K2SnCoBr6I2    ML-estimated index of refraction    1.93